Note: every value here is a machine-learned estimate of the named method's result; none was calculated or measured. Some random noise has been added.

Turning to cadmium on the silicon site neighboring silver on the silicon site in β-silicon nitride (No. 176), the ML-predicted hybrid DFT (HSE06) binding energy (neutral defects, > 0 is attractive) amounts to 0.37 eV.
What does ML-predicted hybrid DFT (HSE06) give for the E_b (energy released on pairing) for neutral defects of a pair made of Si replacing Sc and a vanadium interstitial in cubic scandium sesquioxide (Ia-3)? 0.5 eV.
Q: What is the ML-predicted hybrid DFT (HSE06) binding energy (positive if bound) for neutral defects for a Sc interstitial complexed with a Pd interstitial in molybdenite (MoS2) (No. 194)? A: 0.9 eV.
In ML-predicted hybrid DFT (HSE06), the binding energy E<sub>b</sub> for neutral defects (> 0 is attractive) associated with C on O's site next to Mn on Hf's site in HfSiO4 (I41/amd) is 3.3 eV.
The predicted binding energy for neutral pair from neutral constituents (positive if bound) for the Cu$_\text{i}$-Mo$_\text{i}$ associate in wurtzite BeO (P6$_{3}$mc), using ML-predicted hybrid DFT (HSE06), is 0.2 eV.
Within ML-predicted hybrid DFT (HSE06), the E$_{bind}$ for neutral pair from neutral constituents (positive = bound) for a silicon–chromium defect pair (Si$_{\mathrm{Se}}$–Cr$_{\mathrm{i}}$) in zinc-blende ZnSe (F-43m, #216) comes to about 3.79 eV.
For a system consisting of a Ti–O defect pair (Ti(C)–O(C)) in carbon (C) (Fd-3m), the ML-predicted hybrid DFT (HSE06) association energy for neutral defects (energy cost of separating the pair) is 3.98 eV.
The binding energy (> 0 is attractive) for neutral pair from neutral constituents obtained with ML-predicted hybrid DFT (HSE06) for a pair made of a Pt-on-Si substitution and a Ta interstitial defect (Pt_Si–Ta_i) in HfSiO4 (#141) is about 10.2 eV.
Result for an interstitial S atom adjacent to an interstitial Ag atom in GaN, ML-predicted hybrid DFT (HSE06) level, binding energy of the complex for neutral pair from neutral constituents (energy cost of separating the pair): about 2.2 eV.
Evaluating the binding energy (positive if they attract) (between neutral defects) for a vacancy of Sb next to Sr on Ga's site in zinc-blende GaSb (F-43m) with ML-predicted hybrid DFT (HSE06) gives 2.1 eV.
For an Ag-for-Ge substitution neighboring a Bi-for-O substitution in α-quartz GeO$_2$ (P3$_1$21), ML-predicted hybrid DFT (HSE06) gives the complex binding energy (> 0 is attractive) for neutral defects as 5.2 eV.
In the ML-predicted hybrid DFT (HSE06) description of a pair made of a Cd dopant on a Ge site and an In dopant on a Ge site (CdGe–InGe) in rutile GeO2, the binding energy (neutral defects, positive = bound) is about 0.1 eV.
Next is a Mn–Ni defect pair (Mn_{i}–Ni_{i}) in hexagonal BN, where ML-predicted hybrid DFT (HSE06) puts the binding energy (positive if they attract) (between neutral defects) at 1.87 eV.
The value we adopt for the ML-predicted hybrid DFT (HSE06) E<sub>b</sub> (neutral pair from neutral constituents, > 0 is attractive) of a tin–nitrogen defect pair (Sn<sub>Si</sub>–N<sub>i</sub>) in zircon-type ZrSiO<sub>4</sub> is 0.67 eV.
The pair binding strength (energy by which the neutral pair lies below its separate neutral constituents) obtained with ML-predicted hybrid DFT (HSE06) for Te substituting for S in the first coordination shell of the Sc adatom in 1L WS₂ is 1.18 eV.
The ML-predicted hybrid DFT (HSE06) value of the binding energy for neutral pair from neutral constituents (energy released on pairing) for N replacing O complexed with Re replacing Hf in m-HfO2 is 2.4 eV.
